Machine-learning estimates, not calculations

| crystal | method | remark | work of separation [J/m²] |
|---|---|---|---|
| P63/mmc Sr(10-10) on P6/mmm ThNi2(10-10) | surrogate r²SCAN+rVV10 | - | 2.65 |
| monoclinic TiS₃(001)/cubic RuGe(100) | surrogate r²SCAN+rVV10 | - | 1.18 |
| cubic Ir(111)/orthorhombic Ta₃N₅(110) | surrogate r²SCAN+rVV10 | this method failed a lab check: work of separation | 2.2 |
| Y(0001)/rutile-structured TiO₂(101) | surrogate r²SCAN+rVV10 | this method failed a lab check: a work of adhesion's change between two substrates | 3.13 |
| tetragonal YB₄(100)/tetragonal ZnF₂(100) | surrogate r²SCAN+rVV10 | this method failed a lab check: work of separation | 1.23 |
| Aea2 Si2CN4(100) on P3121 GeO2(01-11) | surrogate r²SCAN+rVV10 | - | 1.78 |
| Immm Nb3B4(101) on C2/m TaTe2(20-1) | surrogate r²SCAN+rVV10 | - | 1.79 |
| Na(110)/MoSi-terminated Mo₃Si(001) | surrogate r²SCAN+rVV10 | this method has passed no lab check, and failed one on pairs that react | 1.52 |
| I4/mcm Nb5Ge3(110) on Pm-3m FeNi3(111) | surrogate r²SCAN+rVV10 | - | 4 |
| P-62m Pd2Si(0001) on Pm-3m TaIr3(111) | surrogate r²SCAN+rVV10 | - | 4.02 |
| cubic ZrRh₃(100)/trigonal Pr₂O₂S(01-11) | surrogate r²SCAN+rVV10 | this method failed a lab check: work of separation | 1.94 |
| B2 PrMg(110)/monoclinic Ti₈Se₃(001) | surrogate r²SCAN+rVV10 | - | 2.15 |